Machine-learning estimates for real and hypothetical materials:

Within ML-r2SCAN+rVV10, Cs2BeCrSe4 (Fddd, orthorhombic) is found to have a maximum ω_LO(Γ) of 511 cm⁻¹.